Surrogate-model predictions

Formula & Functional & Remark & Ideal work of separation [J m⁻²] \\
\hline
Ca(111) deposited on C54-structured TiSi2(111) & estimated r²SCAN+rVV10 & this method has passed no lab check, and failed one on pairs that react & 1.96 \\
P63/m Nb3Se4(10-10) on I41md NbAs(101) & estimated r²SCAN+rVV10 & - & 1.41 \\
MgAu(110) (Pm-3m) on SrF2(110) (Fm-3m) & estimated r²SCAN+rVV10 & this method failed a lab check: work of separation & 0.6 \\
Ti2C(100) (Fd-3m) on ZnRh2O4(100) (Fd-3m) & estimated r²SCAN+rVV10 & this method failed a lab check: work of separation & 6.46 \\